Estimates, from a fitted model

For each compound: ML-estimated Young's modulus [GPa]; ML-estimated indentation hardness [gigapascals]; ML-estimated melting point [K]
NdTaWC3 344 17.3 2700
Ti0.6435Zr0.0065Ta0.11V0.24C 469 32.5 2900
CsSi2H6Se2NO4 27.1 1.59 700
Ti0.27Zr0.73B2 530 23.8 3400
V2Tb0.04Ca0.96Ru 109 4.53 1400
Gd12Al 53 1.07 1300
Rb2S5Si2 20.4 1.24 860
SmBa11V 14.4 0.52 830
Hf2V8C9Li 366 18.8 2600
Hf2SnGe 145 4.44 1900
LaSm2TaO7 192 8.1 2400
V2Ga3 201 4.88 1400
Hf2.09Ni2Sn0.91 199 11.3 1800
SrTaAl2 [Fm-3m, #225] 107 4.65 1500
VTiMo 152 4.74 2000
Rh3Si 255 7.0 1700